Machine-learning estimates for known or invented materials (not first-principles results).

Si0.46Ti0.35Al0.19O1.39N0.35 glass / an ML model of a learned potential / mass density 3.05 g/cm³
Si0.75Al0.25O1.68N0.13 glass / an ML model of a learned potential / mass density 2.38 g/cm³
SiO2-La2O3-TiO2 glass (molar ratio 66.2:25:8.8) / an ML model of a learned potential / mass density 4.14 g/cm³
amorphous Te32Si9S59 / an ML model of a learned potential / mass density 3.41 g/cm³